This document contains no calculations or measurements, only machine-learned estimates of what each named method would give. Some random noise has been added.

ML-HSE06 | the defect in Si made by adding an interstitial Hf atom to a vacancy decorated with one Sb on adjacent substitutional sites | neutral-interstitial binding energy | 3.27 eV
Going by ML-HSE06, the association energy (energy released on pairing, with all species neutral) for SiGe, ordered as zinc blende (the real alloy is random) with Mn occupying one Ge site sitting right next to substitutional Cr on the Ge site should be about 0.2 eV.
The ML-HSE06 number for the defect-pair binding energy of a substitutional Ge atom directly beside an interstitial Zr atom in silicon (remark: all defects neutral) is 0.1 eV.
Going by ML-HSE06, the interstitial trapping energy (energy before capture minus energy after, neutral charge states throughout) for an extra Co atom between lattice sites attached to the Al2V complex in germanium should be 2.8 eV.
ML-HSE06 pairing energy (isolated neutral defects minus neutral pair, positive if bound) for substitutional O on the Si site next to one Au atom in place of a host Si atom in silicon: 1.4 eV.
Evaluating the defect-defect binding energy for Fe on a host lattice site immediately neighbouring an interstitial Na atom in Ge (remark: all defects neutral) with ML-HSE06 gives 1.2 eV.
